Neural-network predictions for real and hypothetical materials.

| Crystal | Space group | Case | Method | Remark | Result |
|---|---|---|---|---|---|
| Al3AgP2Te2 | P-4m2 | Ag vacancy | ML-r2SCAN with HSE06 band edges | further charges may be stable | (+/0) level relative to the valence band maximum 0.0 eV |
| Sn4CoCa2Ge2 | I4/mmm | - | ML-r²SCAN | - | r2SCAN plasma frequency 3.8 eV |
| In3Ga12Sn | P4/mmm | - | ML-r²SCAN | - | shear modulus 7 GPa |
| Rh2AgIn10Sc2Sr2 | P42mc | - | ML-PBEsol | - | ρ(300 K) 25 μΩ-cm |
| SnInLi2 | Pnma | (201) surface plane | ML-r2SCAN+D4 | - | electron work function 3.7 eV |
| WGa4O6Se2 | Pm | - | ML-r2SCAN+rVV10 | - | bulk elastic modulus 93 GPa |
| Sb | R-3m | single zirconium impurity atom | ML-r2SCAN+rVV10 | - | ΔH_sol (elemental solute reference) 0.3 eV |
| Fm-3m CaF2(111) on I-42m Cu2CdGeTe4(001) | - | - | ML-r2SCAN+rVV10 | this method failed a lab check | separation work 0.3 J/m^2 |
| film of Fe(110) on ilmenite-structured ZnTiO3(0001) | - | - | ML-r2SCAN+rVV10 | this method failed a lab check | ideal work of separation (W_sep) 1.5 J/m^2 |
| Au3In on GaP(001) | - | - | ML-r²SCAN | - | interfacial energy 0.5 J/m^2 |
| PtNiBeSc3 | Fm-3m | - | ML-r2SCAN, from the Fermi surface | - | ⟨ωp⟩ 4.1 eV |
| Mn2SrAt6 | P-31m | - | ML-r2SCAN+U+rVV10 | - | conduction-band effective mass 1.2 mₑ |
| HgLa3O | Imma | - | ML-r²SCAN | - | estimated band gap 0.0 eV |
| β-Co | - | single calcium impurity atom | ML-r²SCAN | - | ΔH_sol (elemental solute reference) 2.8 eV |
| WLiCa2Te6 | P21/c | - | ML-r2SCAN+U | - | shear modulus 16 GPa |
| InAs/In0.125Al0.875As0.125Sb0.875 heterojunction on a (110) GaAs substrate | - | - | ML-HSE06 + SOC | this method failed a lab check | conduction band offset of In0.125Al0.875As0.125Sb0.875 with respect to InAs 0.5 eV |
| TbOBr | R-3m | - | ML-r²SCAN | without LO-TO splitting | highest-frequency Γ mode without LO–TO splitting 490 cm-1 |
| GaInNiF6 | P312 | - | ML-HSE06 | - | high-frequency dielectric constant ε∞ 2.5 |
| InAs1−xPx (x = 0.8125)/In0.5Al0.5As0.5P0.5 heterojunction on a (001) InAs substrate | - | - | ML-HSE06 + SOC | this method failed a lab check | valence band offset of InAs0.1875P0.8125 with respect to In0.5Al0.5As0.5P0.5 0.0 eV |
| La5Ge3N | P63/mcm | - | ML-TASK | - | estimated band gap 0.1 eV |
| Pd(111)/La4Ti3O12(0001) | - | - | ML-r2SCAN+rVV10 with HSE06 band edges | this method failed a lab check | electron Schottky barrier 1.5 eV |
| Ba2ZnP2O8 | P21 | - | ML-r²SCAN | - | conduction-band effective mass 0.5 mₑ |
| amorphous In47Fe32B21 oxide | - | - | ML-r2SCAN with HSE06's shift | a learned potential made the glass; this method failed a lab check | estimated Tauc gap 3.2 eV |
| stack with a mixed oxide of silver (75%) and indium (25%) between amorphous SiO2 and amorphous HfO2 | - | - | ML-r²SCAN | a learned potential made the glass; this method failed a lab check; the HfO2 is largely crystalline | Vth shift -0.81 V |